Estimates, from a fitted model

For each compound: ML-estimated heat of formation [eV/atom]; ML-estimated Debye characteristic temperature [kelvins]; ML-estimated thermal conductivity κ [W/(m K)]; ML-estimated volume per atom V₀ [Å³/atom]; ML-estimated modulus of rigidity [GPa]
BaS5 | -0.85 195 1.1 27 10
CeZr3Si4 | -0.92 431 11 19.1 80
TlIn2 | -0.03 95.4 49 27 5.9
Ba13.136Mg3.284Si4 | -0.28 146 0.52 42 10
Gd5Ru2 | -0.28 183 3.6 26 24
Sr3Co2O10 | -1.73 338 2.2 12.8 29
Sr3Co2(BrO2)2 (I4/mmm) | -2.31 290 2.6 17.2 35
CrCo2P | -0.47 449 8 11.1 100
Y0.8Sc0.2H1.88 (Fm-3m) | -0.75 515 37 11.5 58
Ce5Si3 | -0.72 222 1.5 27 29
Sr5N3 | -0.67 261 2.7 25 21
Na12Te3H10Ru | -0.52 274 1.5 18.0 14
N3Fe | 0.48 447 13 11.4 42
LiPbNO | -0.73 238 3.7 14.6 24
SmFe0.06Co0.94O2.982 | -2.61 459 4.0 10.7 90
Cs(CuTe)2 | -0.53 162 6.1 28 13
CaYbCl5 | -2.60 210 1.3 28 12
FeI3 | -0.30 120 1.1 36 7.8
NbAl1.68Cu0.32 | -0.43 486 17 15.7 90
Ba3TaSi5 | -0.52 269 4.1 26 32
BaLa2CuO5 | -2.99 358 2.0 15.1 53
TmBr3O9 | -0.64 257 1.4 15.0 19
CuI2 | -0.23 134 1.5 32 9
GdSb3 | -0.66 193 11 27 26